Surrogate-model predictions for possibly hypothetical materials (not simulated directly).

According to ML-PBEsol, CoPd3Ge8 (Pm-3m) has a bulk modulus K of 121 GPa.
At the ML-PBEsol level, Y4AlSe2S (P2/m) shows a bulk modulus K of 76 GPa.
At the ML-r²SCAN+rVV10 level, MgSe (magnesium selenide) (I432) shows a bulk modulus K of 43.7 GPa.
According to ML-r2SCAN, BeCu₂SbAs (C2/c) has a bulk modulus K of 85 GPa.
According to ML-r2SCAN, Sc5GaN5 (P4/mmm) has a bulk modulus K of 186 GPa.
At the ML-r2SCAN level, VMo₂Cr (F-43m) shows a bulk modulus K of 205 GPa.
At the ML-r2SCAN level, LaIn2Ag2 (P-3m1) shows a bulk modulus K of 65 GPa.
According to ML-r²SCAN+rVV10, ordered Ge₀.₂₅Si₀.₇₅S₂ (P-4) has a bulk modulus K of 32.4 GPa.